{"compound": "CuGa₅S₈", "space_group": "F-43m, No. 216", "system": "arsenic replacing sulfur", "method": "an ML model of the study of a defect (r²SCAN, against HSE06's band edges)", "remark": "further charges may be stable", "defect formation energy at mid-gap under the most favorable growth conditions [eV]": 1.02}